Estimates from a network trained on simulations for known or invented materials (not simulated directly).

crystal & symmetry & case & functional & remark & result \\
\hline
Fm$\bar{3}$m Ag(100)/Ama2 Sr$_{2}$SnS$_{4}$(010) stack & - & - & ML-r2SCAN+rVV10 & this method failed a lab check & work of separation W$_{sep}$ 0.65 J m⁻² \\
bilayer of TaFe$_{2}$Te$_{2}$ & - & - & ML-r2SCAN+rVV10 & this method failed a lab check & ideal work of separation 0.370 J m⁻² \\
(100) SrCa$_{4}$Hf$_{4}$Rh$_{19}$ surface & P4/mmm & - & ML-r2SCAN & - & work function Φ 3.57 eV \\
LaS/N-terminated diamond(100) & - & - & ML-r2SCAN with HSE06 band edges & this method failed a lab check & n-type Schottky barrier 3.35 eV \\
(114) Ba$_{3}$TaNbO$_{7}$ surface & I4mm & - & ML-r2SCAN & - & work function Φ 2.24 eV \\
amorphous SiO2/HfO2 with an oxide layer of 50% Ta and 50% W & - & - & ML-r2SCAN & a learned potential made the glass; this method failed a lab check; the HfO2 is largely crystalline & shift in threshold voltage -0.231 V \\
glassy (Y$_{2}$O$_{3}$)$_{0.351}$(ZrO$_{2}$)$_{0.338}$(SiO$_{2}$)$_{0.311}$ & - & - & ML-r2SCAN+rVV10 & a learned potential made the glass & Young's modulus 111 GPa \\
La$_{3}$MgAl$_{2}$Ge$_{3}$Au & C2 & - & ML-r2SCAN & - & predicted bandgap energy 0.00 eV \\
Li$_{6}$Ce$_{6}$HCl$_{18}$ & P1 & neutral Cl vacancy (VCl), Cl-rich growth conditions & ML-r2SCAN & - & E$_{f}$ 4.22 eV \\
IrTe$_{2}$–1L-ZrSe$_{2}$ interface & - & - & ML-r2SCAN+rVV10 & - & unrelaxed separation energy per unit area 0.30 J m⁻² \\
amorphous Y$_{0.7}$Hf$_{0.3}$O$_{1.2}$N$_{0.3}$/SiGe & - & - & ML-r2SCAN with hybrid band edges & a learned potential made the glass; this method failed a lab check & electron injection barrier 1.70 eV \\
KTlGa2S4 & C2/c & - & ML-r2SCAN+rVV10 & - & E$_{form}$ -1.00 eV atom⁻¹ \\